Rough figures, taken from calculations and perturbed at random

Compound, Symmetry, System, Functional, Remark, Result
wurtzite aluminium nitride, "P6₃mc, #186", pair made of the nitrogen vacancy and aluminum-site silicon, approximate HSE06 hybrid DFT, -, (0/-) defect level above the top of the valence band 4.29 eV
monoclinic zirconium(IV) oxide, "P2₁/c, #14", pair made of the oxygen vacancy and zirconium-site strontium, approximate HSE06 hybrid DFT, at or just beyond a band edge in HSE06, (2-/3-) defect level above the top of the valence band 5.58 eV
zincblende indium monophosphide, "F-43m, #216", pair made of the indium vacancy and phosphorus-site selenium, approximate HSE06 hybrid DFT, Se_P–v_In(+1) can rearrange into a lower defect; Se_P–v_In can rearrange into a lower defect, (+/0) defect level above the top of the valence band 0.23 eV
alpha-germanium, -, pair made of hydrogen in an interstitial position and a substitutional carbon impurity, approximate HSE06 hybrid DFT, -, (0/-) defect level above the top of the valence band 0.58 eV
monoclinic HfO2, P21/c, Sn on Hf's site next to interstitial Cu, approximate HSE06 hybrid DFT, -, (3+/2+) defect level above the top of the valence band 0.95 eV
zincblende Si₀.₅Ge₀.₅, -, "pair made of hydrogen in an interstitial position and silicon-site arsenic, ordered alloy", approximate HSE06 hybrid DFT, As_Si–H_i(0) can rearrange into a lower defect; As_Si–H_i can rearrange into a lower defect, (2+/0) defect level above the top of the valence band 0.22 eV
zincblende gallium monoarsenide, "F-43m, #216", pair made of the gallium vacancy and gallium-site beryllium, approximate HSE06 hybrid DFT, Be_Ga–v_Ga can rearrange into a lower defect, (2-/3-) defect level above the top of the valence band 1.09 eV
HfZrO4, Pc, "La on Zr's site next to Sr on Hf's site, an ordered alloy", approximate HSE06 hybrid DFT, -, (0/-) defect level above the top of the valence band 0.6 eV
4H-carborundum, -, pair made of a native carbon interstitial and silicon-site titanium, approximate HSE06 hybrid DFT, -, (0/-) defect level above the top of the valence band 2.5 eV
molybdenite (moly disulfide), "P6₃/mmc, #194", pair made of molybdenum-site rhenium and sulfur-site oxygen, approximate HSE06 hybrid DFT, -, (+/0) defect level above the top of the valence band 0.81 eV
HfSiO4, I41/amd, La on Hf's site, approximate HSE06 hybrid DFT, -, (0/-) defect level above the top of the valence band 1.02 eV
hexagonal boron nitride, -, pair made of the nitrogen vacancy and boron-site aluminum, approximate HSE06 hybrid DFT, -, (+/0) defect level above the top of the valence band 2.88 eV